Estimated by a model fitted to DFT

According to ML-estimated r2SCAN+rVV10, cubic MgCu2 (110) deposited on tetragonal Ta5Ge3 (110) has a work of interfacial separation of 3.53 J/m2.
According to ML-estimated r2SCAN+rVV10, Cu3Au (111) bonded to VC (001) (remark: this method has passed no lab check, and failed one on pairs that react) has a work of separation (WoS) of 2.18 J/m2.
At the ML-estimated r2SCAN+rVV10 level, rhombohedral B6O (10-11) deposited on tetragonal NbBO4 (110) shows a work of interfacial separation of 3.31 J/m2.
At the ML-estimated r2SCAN+rVV10 level, hexagonal ScB2 (10-11) deposited on tetragonal Hf2Si (001) shows a work of interfacial separation of 4.17 J/m2.
According to ML-estimated r2SCAN+rVV10, tetragonal BaS3 (100) deposited on tetragonal CdAs2 (100) has a work of interfacial separation of 0.79 J/m2.
According to ML-estimated r2SCAN+rVV10, hexagonal Tc (0001) deposited on orthorhombic Li2PdO2 (001) (remark: this method failed a lab check: work of separation) has a work of interfacial separation of 1.23 J/m2.
At the ML-estimated r2SCAN+rVV10 level, rhombohedral PdCoO2 (01-12) deposited on cubic NiSi2 (111) shows a work of interfacial separation of 2.17 J/m2.
According to ML-estimated r2SCAN+rVV10, Fm-3m NdTe(100) on Pnnm In4Se3(010) (remark: this method failed a lab check: work of separation) has a work of interfacial separation of 0.4 J/m2.
At the ML-estimated r2SCAN+rVV10 level, cubic Ca3PN (110) deposited on orthorhombic SrHfO3 (001) shows a work of interfacial separation of 0.83 J/m2.
At the ML-estimated r2SCAN+rVV10 level, cubic Li (111) deposited on hexagonal PtSb (10-10) shows a work of interfacial separation of 2.25 J/m2.
According to ML-estimated r2SCAN+rVV10, cubic NdS (100) deposited on orthorhombic Nb2C (011) has a work of interfacial separation of 1.73 J/m2.
At the ML-estimated r2SCAN+rVV10 level, cubic LaMg2 (100) deposited on cubic FeCo (110) shows a work of interfacial separation of 2.77 J/m2.
According to ML-estimated r2SCAN+rVV10, cubic Mo3Al2C (110) deposited on cubic CoGa (110) has a work of interfacial separation of 3.48 J/m2.
At the ML-estimated r2SCAN+rVV10 level, hexagonal CaP (10-10) deposited on orthorhombic SrTa2O6 (100) shows a work of interfacial separation of 1.4 J/m2.
At the ML-estimated r2SCAN+rVV10 level, Pm-3m ScAl3(111) on Fm-3m Tl2PtCl6(111) (remark: this method failed a lab check: work of separation) shows a work of interfacial separation of 1.28 J/m2.
At the ML-estimated r2SCAN+rVV10 level, Fd-3m LiGa(100) on P42/mnm CoGa3(001) shows a work of interfacial separation of 2.41 J/m2.